Estimated by a model fitted to DFT

1. Pm-3m ScPd3(100) on I-4 Zr3Te(100): ML-estimated r2SCAN+rVV10 work of separation 3.3 J/m²
2. C2/c YNbO4(010) on a P-31m InSiTe3(0001) substrate: ML-estimated r2SCAN+rVV10 work of separation 0.3 J/m²
3. Sr(111) on IrSi(011) (MnP structure): ML-estimated r2SCAN+rVV10 (remark: this method has passed no lab check, and failed one on pairs that react) work of separation 2.4 J/m²
4. P4/nmm ThOS(001) on a P42/mnm NiF2(110) substrate: ML-estimated r2SCAN+rVV10 work of separation 0.6 J/m²
5. Pm-3m ThRh3(110) on a P63/mmc Pt2Si3(10-10) substrate: ML-estimated r2SCAN+rVV10 work of separation 4.4 J/m²
6. Pbcm TlF(100) on a Fd-3m Si(110) substrate: ML-estimated r2SCAN+rVV10 work of separation 0.4 J/m²
7. Fm-3m TaN(100) on a P42/mnm TiO2(110) substrate: ML-estimated r2SCAN+rVV10 (remark: this method failed a lab check: work of separation) work of separation 1.9 J/m²
8. Im-3m W(110) on a P21/m PbTi3O7(100) substrate: ML-estimated r2SCAN+rVV10 (remark: this method failed a lab check: work of separation) work of separation 1 J/m²
9. F-43m TaRuSb(110) on Pm-3m CsBr(110): ML-estimated r2SCAN+rVV10 work of separation 0.8 J/m²
10. Cmcm Pd3S(001) on a Fm-3m SrO(100) substrate: ML-estimated r2SCAN+rVV10 (remark: this method failed a lab check: work of separation) work of separation 1.4 J/m²
11. Fm-3m Co2FeAl(100) on a Fm-3m TbAs(100) substrate: ML-estimated r2SCAN+rVV10 work of separation 3.2 J/m²
12. Fm-3m ThP(100) on a F-43m GaSb(110) substrate: ML-estimated r2SCAN+rVV10 (remark: this method failed a lab check: work of separation) work of separation 1.1 J/m²
13. Im-3m Li(110) on a Pnna SnWO4(010) substrate: ML-estimated r2SCAN+rVV10 (remark: this method failed a lab check: work of separation) work of separation 2.1 J/m²
14. Zn(0001) on TiN(001) (rock salt structure): ML-estimated r2SCAN+rVV10 (remark: this method has passed no lab check, and failed one on pairs that react) work of separation 1.1 J/m²
15. CuPd(110) on a scheelite-structured BaWO4(101) substrate: ML-estimated r2SCAN+rVV10 (remark: this method failed a lab check: a work of adhesion's change between two substrates) work of separation 0.6 J/m²
16. P-3m1 Nd2O2Se(01-11) on Fm-3m K2Se(110): ML-estimated r2SCAN+rVV10 work of separation 0.5 J/m²